Estimates from a network trained on simulations for possibly hypothetical materials (not first-principles results).

crystal & theory & unrelaxed work of separation W_sep [J/m²] \\
\hline
single-layer BiOI/Ca2N & ML-r2SCAN+rVV10 & 1.4 \\